Estimates, from a fitted model

Columns: ML-estimated band gap E_g [eV]; ML-estimated thermal conductivity [W m⁻¹ K⁻¹]
praseodymium iron sulfide (PrFe₃S₄) | 0.41, 1.91
lithium tantalum oxide (Li₂Ta₄O₁₁) | 4.31, 3.73
PSe₀.₉₉O₀.₀₁ | 2.39, 2.18
Fe₀.₈Pb₀.₂Te₀.₄₅Se₀.₃₅O₀.₂ | 0.70, 1.14
calcium lanthanum titanium sulfide (CaLa₄Ti₄S₁₅) | 1.15, 0.72
CsEuH3 | 2.18, 2.51
Cu2 Ge1 Pt1 Se4 [I4̄] | 0.96, 2.14
BeAlAsO | 2.12, 16.6
LiCu2.85Ag0.15TiTe4 | 1.33, 1.85
DyRhO3 | 1.81, 4.45
tin copper oxide (Sn₀.₅₉Cu₀.₄₁O₂) [P4₂/mnm] | 1.69, 17.5
Ca3.1Ho0.9Bi3 | 0.29, 1.17
Te₀.₈Se₀.₂I | 1.26, 0.52
dysprosium lanthanum oxide (Dy₁.₈₄La₀.₁₆O₃) | 5.21, 4.90
B₂Fe₀.₀₈Li₃O₆Sc₀.₉₂ | 4.36, 4.43
C2 Mn1 N7 Sr6 | 1.69, 2.07
scandium copper selenide (ScCuSe₂) | 1.29, 2.16
Cs₂AgBiBr₄.₀₂I₁.₉₈ | 2.18, 0.305
gold phosphide (AuP) | 1.07, 4.75
Ca0.5Mg1.5P | 1.59, 4.46
barium thulium selenide (Ba₇Tm₄Se₁₃) | 2.21, 1.01
Mn2Zn2InGe4P9 | 1.38, 5.2
HfBH3NCBr3 | 3.01, 1.64
AgGaSiTe4 | 1.47, 1.10